Neural-network predictions for known or invented materials (not simulated directly).

ML-r2SCAN and r2SCAN+rVV10 run on VN3S2Cl2 (#13) finished: high-frequency dielectric constant ε∞ = 5.17
ML-r2SCAN run on LiTlHg2Te4 (#121) finished: ε∞ (r2SCAN) = 11.7
ML-HSE06 run on SbB2Se4F (#145) finished: high-frequency dielectric constant ε∞ = 7.22
ML-r2SCAN and r2SCAN+rVV10 run on K2Rb2Ti3Se8 (#159) finished: high-frequency dielectric constant ε∞ = 6.20
ML-r2SCAN+U and HSE06 run on FrFe2Ni2F10 (#33) finished: high-frequency dielectric constant ε∞ = 2.54
ML-r2SCAN run on BaCa2F6 (#2) finished: high-frequency dielectric constant ε∞ = 2.23
ML-r2SCAN and r2SCAN+rVV10 run on KNaBr2 (R-3m) finished: high-frequency dielectric constant ε∞ = 2.61
ML-r2SCAN run on Ca3SeS2 (#71) finished: ε∞ (r2SCAN) = 4.73
ML-HSE06 run on Gd2Se2S (#36) finished: high-frequency dielectric constant ε∞ = 6.98
ML-HSE06 run on LiScSiO4 (P21/c) finished: high-frequency dielectric constant ε∞ = 3.06
ML-r2SCAN and r2SCAN+rVV10 run on Ba2SnTe2S2 (#11) finished: high-frequency dielectric constant ε∞ = 6.13
ML-HSE06 run on LaMnSbO6 (#163) finished: high-frequency dielectric constant ε∞ = 4.30